Learned estimates of DFT results:

With ML-r2SCAN+rVV10, we obtain for C10H18Cl3EuN2O5 in P-1, triclinic an effective hole mass of 8.6 m_e.